# Learned estimates of DFT results for real and hypothetical materials

Sr2CaTi3O9 [P4/mmm]
functional: ML-r2SCAN+rVV10
conduction-band effective mass: 0.66 m_e

Cd2AuGaS4 [Ima2]
functional: ML-r2SCAN
conduction-band effective mass: 0.191 m_e

PrTa7O19 [P-6c2]
functional: ML-r2SCAN
conduction-band effective mass: 2.9 m_e

Fr2TlInF6 [Fm-3m]
functional: ML-r2SCAN+rVV10
conduction-band effective mass: 0.77 m_e

K2BaTiO4 [Pca21]
functional: ML-r2SCAN
conduction-band effective mass: 0.62 m_e

Cs3Ca3ScIn2F18 [P4]
functional: ML-r2SCAN
conduction-band effective mass: 0.73 m_e

BaCa2Sb2 [Pnma]
functional: ML-r2SCAN+rVV10
conduction-band effective mass: 0.67 m_e

Fr2Ag2HfSe4 [C222]
functional: ML-r2SCAN+rVV10
conduction-band effective mass: 0.33 m_e

U3Ni3As4 [I-43d]
functional: ML-r2SCAN
conduction-band effective mass: 4.2 m_e

MgBe3Se4 [Pm]
functional: ML-r2SCAN+rVV10
conduction-band effective mass: 0.42 m_e

NaV(CO3)2 [P-1]
functional: ML-r2SCAN+U
conduction-band effective mass: 10.3 m_e

ZnCr2O7 (zinc bichromate) [P21]
functional: ML-r2SCAN
conduction-band effective mass: 8.3 m_e

O11H10I2N4 [C2/c]
functional: ML-r2SCAN+rVV10
conduction-band effective mass: 2.9 m_e

Sr2YMn2GaO7 [Ima2]
functional: ML-r2SCAN+U
conduction-band effective mass: 0.47 m_e

Li2Co3F8 [C2/m]
functional: ML-r2SCAN+U+rVV10
conduction-band effective mass: 24.4 m_e

CuCo4InSe8 [F-43m]
functional: ML-r2SCAN
conduction-band effective mass: 0.64 m_e

CaAsF5 [P21/c]
functional: ML-r2SCAN
conduction-band effective mass: 1.62 m_e

FeMo15O37 [P21/c]
functional: ML-r2SCAN+U
conduction-band effective mass: 2.69 m_e

CeCdNb2O8 [I-4m2]
functional: ML-r2SCAN
conduction-band effective mass: 43 m_e

Sn(CO3)2 (stannic carbonate) [R-3]
functional: ML-r2SCAN+U+rVV10
conduction-band effective mass: 0.86 m_e

In3Ga2FeRu6O18 [R32]
functional: ML-r2SCAN
conduction-band effective mass: 9.0 m_e

HfTi2O5 [Cmcm]
functional: ML-r2SCAN+U
conduction-band effective mass: 3.3 m_e

BaNaIn3Se3S3 [P2/m]
functional: ML-r2SCAN+rVV10
conduction-band effective mass: 0.28 m_e

Ca4Sb2Te [Fd-3m]
functional: ML-r2SCAN, without spin-orbit coupling, over all directions
conduction-band effective mass: 0.66 m_e

KAgTeO4 [P31c]
functional: ML-r2SCAN
conduction-band effective mass: 0.52 m_e

MgVAsIr2O10 [P21]
functional: ML-r2SCAN+U
conduction-band effective mass: 3.1 m_e

BiScSiO5 [C2/c]
functional: ML-r2SCAN
conduction-band effective mass: 1.36 m_e

Cd3BrCl7 [Cm]
functional: ML-r2SCAN+U+rVV10
conduction-band effective mass: 1.60 m_e

Tl3SiTe3 [P-1]
functional: ML-r2SCAN+rVV10
conduction-band effective mass: 0.42 m_e

Cs2NaBiI6 [P21/c]
functional: ML-r2SCAN+rVV10
conduction-band effective mass: 0.71 m_e

Sr2Mn2O4Te [Pnma]
functional: ML-r2SCAN
conduction-band effective mass: 2.54 m_e

ZnNiMoO(PO4)2 [Pm]
functional: ML-r2SCAN+U
conduction-band effective mass: 6.3 m_e